Approximate values from a learned model for possibly hypothetical materials (not first-principles results)

[ML-DFT (r2SCAN)] K1 O4 Pb1 Sc1 (#159): electronic permittivity by r2SCAN = 4.03
[ML-DFT (r2SCAN)] a-SiO2/(Sr,Eu)Ox/a-HfO2 (Sr:Eu = 50:50 in the interlayer) (remark: a learned potential made the glass; this method failed a lab check; the HfO2 is largely crystalline): threshold shift = -0.830 V
[ML-r2SCANh] B3 O6 Sb1 (#36): static dielectric constant = 12.3
[ML-r2SCAN with HSE06's shift] amorphous 56.1Ta2O5–37.4BaO–6.5P2O5 (mol%) (remark: a learned potential made the glass; this method failed a lab check): predicted Tauc gap = 4.85 eV
[ML-DFT (r2SCAN)] BaWO4-II (011): surface energy = 0.46 J/m²
[ML-DFT (r2SCAN)] Ge3 W5 (#140), interchange of one Ge atom and one W atom, charge: 0: energy to exchange two nearby atoms = 1.42 eV
[ML-r2SCAN+rVV10 with HSE06 band edges] F-43m GaP(110) on Fm-3m GeTe(110): valence offset (film less substrate) = -0.94 eV
[ML-DFT (r2SCAN)] IrSi/6H-SiC(000-1): interface energy = 1.60 J/m²
[ML-hybrid DFT (HSE06)] BeZn4CdSe6 (C2/c), interstitial Zn (remark: further charges may be stable): transition level above valence band (+1/0) = 1.92 eV
[ML-r2SCAN+rVV10] a-Sb12Te47S41 (remark: a learned potential made the glass): formation energy = 0.04 eV/atom
[ML-DFT (r2SCAN)] Nb1 O3 Rb1 (#13): bulk modulus = 46.6 GPa
[ML-r2SCAN with HSE06 band edges] O8 Te1 W1 Zn2 (#8), Cl_{O} (remark: further charges may be stable): transition level above valence band (+1/0) = 3.06 eV
[ML-r2SCAN+U] Ba1 Co2 F8 Mg1 (#2) (remark: without LO-TO splitting): highest zone-center phonon frequency = 509 cm⁻¹
[ML-r2SCAN+rVV10] amorphous Sb11Se52Te37 (remark: a learned potential made the glass): formation energy = 0.04 eV/atom
[ML-DFT (r2SCAN)] Nb2 Ni3 Pt3 (01-12) (#155): surface energy = 2.25 J/m²
[ML-DFT (r2SCAN)] PtSi/H-terminated diamond(110): interface energy = 0.40 J/m²